crystal	space group	system	theory	remark	result
ZrTa on an a-Al2O3 substrate	-	-	ML-r²SCAN	a learned potential made the glass; this method failed a lab check	effective work function (EWF) 3.7 eV
Al3Hf on amorphous ZrO2 with 7 O/nm² between them	-	-	ML-r²SCAN	a learned potential made the glass	work of separation W_sep without relaxation 3.2 J/m2
amorphous indium zirconium oxynitride (In0.8Zr0.2O0.8N0.533)	-	-	ML-r²SCAN	a learned potential made the glass	static k value 21
Co3Ga4	R-3m	(11-20) surface	ML-r²SCAN	-	workfunction 4.7 eV
Cu with Cd in solid solution (500 K)	-	-	ML-r²SCAN	-	grain boundary segregation free energy -0.5 eV
Cs3ScAs5	P63/mcm	-	ML-r²SCAN	-	E_f -0.7 eV atom⁻¹
Ti3O3N2	Cmcm	C on N's site	ML-HSE	further charges may be stable	charge-state transition level (+/0) referenced to the VBM 1.0 eV
NaBa2SiO4F	I4/mcm	-	ML-r2SCANh	without LO-TO splitting	maximum zone-center phonon frequency (no LO-TO splitting) 903 1/cm